Surrogate-model predictions for real and hypothetical materials (not simulated directly):

We ran ML-r2SCAN+rVV10 on cubic ZrN (100)/rhombohedral LaAlO3 (11-20) (remark: this method failed a lab check) and found that its interfacial work of separation is 1.5 J/m^2.
When trigonal Ni2In3 (10-10)/antiferroelectric PbZrO3 (100), coincidence cell 3 is calculated with ML-r2SCAN+rVV10 (remark: this method failed a lab check), the interfacial work of separation is 1.0 J/m^2.
When cubic HgF2 (110)/cubic BN (100) is calculated with ML-r2SCAN+rVV10 (remark: this method failed a lab check), the interfacial work of separation is 3.2 J/m^2.
When orthorhombic GeAsSe (001)/hexagonal GaN (11-20) is calculated with ML-r2SCAN+rVV10 (remark: this method failed a lab check), the interfacial work of separation is 0.5 J/m^2.
We ran ML-r2SCAN+rVV10 on cubic MgPd (111)/cubic AlSb (111)A, coincidence cell 3 (remark: this method failed a lab check) and found that its interfacial work of separation is 2.2 J/m^2.
We ran ML-r2SCAN+rVV10 on cubic InAs (110)/orthorhombic Rh2O3 (010) (remark: this method failed a lab check) and found that its interfacial work of separation is 1.8 J/m^2.
We ran ML-r2SCAN+rVV10 on cubic BaF2 (111)/cubic MgS (100), coincidence cell 2 (remark: this method failed a lab check) and found that its interfacial work of separation is 0.6 J/m^2.
When Fd-3m ScNi2(111) on Fm-3m Pd(111) is calculated with ML-r2SCAN+rVV10 (remark: this method failed a lab check), the interfacial work of separation is 4.8 J/m^2.
When orthorhombic CuTe (001)/orthorhombic Y3TaO7 (010) is calculated with ML-r2SCAN+rVV10 (remark: this method failed a lab check), the interfacial work of separation is 0.4 J/m^2.
We ran ML-r2SCAN+rVV10 on R32 Ni3Se2(01-12) on P4/mbm Mo3B2(100) (remark: this method failed a lab check) and found that its interfacial work of separation is 3.4 J/m^2.
When tetragonal NbP (001)/CdI2-type PdTe2 (0001) is calculated with ML-r2SCAN+rVV10 (remark: this method failed a lab check), the interfacial work of separation is 2.8 J/m^2.
When cubic ZrC (100)/tetragonal Zr5Te4 (110) is calculated with ML-r2SCAN+rVV10 (remark: this method failed a lab check), the interfacial work of separation is 1.2 J/m^2.
When orthorhombic GeSe (001)/hexagonal Hf5Si3 (0001) is calculated with ML-r2SCAN+rVV10 (remark: this method failed a lab check), the interfacial work of separation is 2.8 J/m^2.
When cubic FeCo (110)/cubic Cs2SnCl6 (111) is calculated with ML-r2SCAN+rVV10 (remark: this method failed a lab check), the interfacial work of separation is 0.8 J/m^2.
We ran ML-r2SCAN+rVV10 on cubic BN (110)/orthorhombic Cu3Sn (001) (remark: this method failed a lab check) and found that its interfacial work of separation is 0.7 J/m^2.
We ran ML-r2SCAN+rVV10 on face-centered cubic Pb (100)/cubic MnSe (100) (remark: this method failed a lab check) and found that its interfacial work of separation is 0.5 J/m^2.
When tetragonal GeO2 (100)/tetragonal Rb2HgO2 (001) is calculated with ML-r2SCAN+rVV10 (remark: this method failed a lab check), the interfacial work of separation is 0.4 J/m^2.
We ran ML-r2SCAN+rVV10 on tetragonal Mn2Au (001)/cubic MgS (100) (remark: this method failed a lab check) and found that its interfacial work of separation is 1.0 J/m^2.
When tetragonal MnIr (112)/hexagonal MoS2 (0001) is calculated with ML-r2SCAN+rVV10 (remark: this method failed a lab check), the interfacial work of separation is 1.4 J/m^2.
When Pn-3m SiC2N4(110) on P63/mmc Cr2AlC(10-10) is calculated with ML-r2SCAN+rVV10 (remark: this method failed a lab check), the interfacial work of separation is 0.9 J/m^2.
We ran ML-r2SCAN+rVV10 on cubic HfRu (110)/cubic TiC (100) (remark: this method failed a lab check) and found that its interfacial work of separation is 3.7 J/m^2.
When Fm-3m Co(100) on P4mm BaTiO3(100) is calculated with ML-r2SCAN+rVV10 (remark: this method failed a lab check), the interfacial work of separation is 2.0 J/m^2.
We ran ML-r2SCAN+rVV10 on tetragonal AcOBr (001)/hexagonal Si3N4 (10-10) (remark: this method failed a lab check) and found that its interfacial work of separation is 0.5 J/m^2.
We ran ML-r2SCAN+rVV10 on orthorhombic AlGaN2 (100) [wurtzite (11-20)]/orthorhombic ScAlN2 (010) [wurtzite (10-10)] (remark: this method failed a lab check) and found that its interfacial work of separation is 3.2 J/m^2.
When R-3m RbTbS2(10-11) on P42/mnm TiO2(100) is calculated with ML-r2SCAN+rVV10 (remark: this method failed a lab check), the interfacial work of separation is 0.6 J/m^2.
We ran ML-r2SCAN+rVV10 on cubic PrH2 (111)/trigonal Sm2O2S (01-11) (remark: this method failed a lab check) and found that its interfacial work of separation is 0.9 J/m^2.
We ran ML-r2SCAN+rVV10 on cubic MgAg (111)/hexagonal SrIn2P2 (0001) (remark: this method failed a lab check) and found that its interfacial work of separation is 1.8 J/m^2.
When hexagonal Pt2B (0001)/tetragonal AlInAs2 (100) [zincblende (110)] is calculated with ML-r2SCAN+rVV10 (remark: this method failed a lab check), the interfacial work of separation is 2.3 J/m^2.
When cubic ZnTe (100)/hexagonal AgCoO2 (10-10) is calculated with ML-r2SCAN+rVV10 (remark: this method failed a lab check), the interfacial work of separation is 0.8 J/m^2.
When orthorhombic YF3 (101)/stannite-type Cu2CdSnTe4 (101) is calculated with ML-r2SCAN+rVV10 (remark: this method failed a lab check), the interfacial work of separation is 0.4 J/m^2.
When R-3m MgB9N(0001) on Fm-3m Ca(111), fit 2 is calculated with ML-r2SCAN+rVV10 (remark: this method failed a lab check), the interfacial work of separation is 2.4 J/m^2.
We ran ML-r2SCAN+rVV10 on I-42d MgGeP2(101) on Fm-3m BaF2(110) (remark: this method failed a lab check) and found that its interfacial work of separation is 0.7 J/m^2.